Neural-network predictions for known or invented materials (not first-principles results).

[ML-r2SCAN] Y3Co/ZrO2 (remark: a learned potential made the glass): unrelaxed Wad = 4.3 J m⁻²
[ML-r2SCAN+rVV10] Rh(001)/molybdenum disilicide-structured MoSi2(001) interface (remark: this method failed a lab check): work of separation (WoS) = 5.4 J m⁻²
[ML-r2SCAN] RbSOF3 (P1): compression modulus = 14 GPa
[ML-r2SCAN] FeNi12Sn3 (P4/mmm): Drude plasma frequency = 2.5 eV
[ML-r2SCAN] Mg4Pd2CuAu (R-3m, #166): compression modulus = 95 GPa
[ML-r2SCAN] ScB12/BAs(001) metal-semiconductor junction: specific interface energy γi = 1.7 J m⁻²
[ML-r2SCAN] Zn2Sn2Sb3P (C2), (40-1) surface: surface energy σ = 0.6 J m⁻²
[ML-r2SCAN+rVV10] Fm-3m Cu(110) on Pmc21 ScAlN2(110) [wurtzite (10-10)], fit 3 (remark: this method failed a lab check): work of interfacial separation = 2.0 J m⁻²
[ML-r2SCAN with HSE06 band edges] Rh2Sb/4H-SiC(000-1) metal-semiconductor junction (remark: this method failed a lab check): n-type Schottky barrier = 1.2 eV
[ML-r2SCAN] crystalline Hf3TiN4/HfSiO4, with 2 interfacial O atoms per nm² (remark: a learned potential made the glass; this method failed a lab check): Φm,eff = 4.1 eV
[ML-r2SCAN] VGe2/AlGaN2(10-10) metal-semiconductor junction: specific interface energy γi = 1.8 J m⁻²
[ML-r2SCAN with HSE06 band edges] KNaLaNbO5 (P4/nmm), W on Nb's site (remark: further charges may be stable): trap level Et − Ev (+/0) = 4.1 eV